Surrogate-model predictions

- P6/mmm NbB2(10-11) on top of R-3m RbSmO2(10-14): estimated r2SCAN+rVV10 (remark: this method failed a lab check: work of separation) ideal work of separation 0.87 J m⁻²
- La(111)/BeAl2O4(100) interface: estimated r2SCAN+rVV10 (remark: this method failed a lab check: a work of adhesion's change between two substrates) ideal work of separation 2.46 J m⁻²
- F-43m AlSb(110) on top of I4/mmm Rb2CaH4(001): estimated r2SCAN+rVV10 ideal work of separation 0.3 J m⁻²
- P-4m2 HgCdTe2(112) [zincblende (110)] on top of Fm-3m ZrO2(110): estimated r2SCAN+rVV10 ideal work of separation 0.54 J m⁻²
- I4/m Ti4O5(001) on top of P2_1/c HfO2(11-1): estimated r2SCAN+rVV10 (remark: this method failed a lab check: work of separation) ideal work of separation 1.95 J m⁻²
- Fm-3m Ir(111) on top of R-3c NaNO3(10-14): estimated r2SCAN+rVV10 (remark: this method failed a lab check: work of separation) ideal work of separation 0.61 J m⁻²
- P4_2/mnm Ti2N(110) on top of R-3m Pt3Te4(0001): estimated r2SCAN+rVV10 ideal work of separation 2.63 J m⁻²
- P6_3/mmc Tb(0001) on top of P-3m1 Pr2O3(01-11): estimated r2SCAN+rVV10 (remark: this method failed a lab check: work of separation) ideal work of separation 1.76 J m⁻²
- Fd-3m LaPt2(111) on Pm-3m LiTl(110): estimated r2SCAN+rVV10 ideal work of separation 1.89 J m⁻²
- Ba(110) on NbN(001) (rock salt structure): estimated r2SCAN+rVV10 (remark: this method has passed no lab check, and failed one on pairs that react) ideal work of separation 1.11 J m⁻²
- Pm-3m TiRe(110) on top of Fd-3m ZrW2(110): estimated r2SCAN+rVV10 ideal work of separation 5.55 J m⁻²
- P4_2/mnm MoO2(101) on top of P6/mmm LaZn5(0001): estimated r2SCAN+rVV10 ideal work of separation 2.3 J m⁻²
- Pm-3m BaMoO3(100) on top of P-3m1 ZrTe2(0001): estimated r2SCAN+rVV10 ideal work of separation 0.97 J m⁻²
- P63/mmc Ti(10-11) on C2/c CaAl4O7(100): estimated r2SCAN+rVV10 (remark: this method failed a lab check: work of separation) ideal work of separation 1.81 J m⁻²
- Cmcm La3TaO7(001) on top of Fm-3m BaF2(110): estimated r2SCAN+rVV10 ideal work of separation 0.85 J m⁻²
- P6/mmm YSi2(11-20) on P63/m Nb3Se4(10-10): estimated r2SCAN+rVV10 ideal work of separation 1.28 J m⁻²